Estimated by a model fitted to DFT

monoclinic HfO2 (P21/c), interstitial Cr next to interstitial Li by estimated HSE06 hybrid DFT → binding energy E_b for (Cr_{i}-Li_{i})^{+} from Cr_{i}^{0} + Li_{i}^{+} (> 0 is attractive) 0.25 eV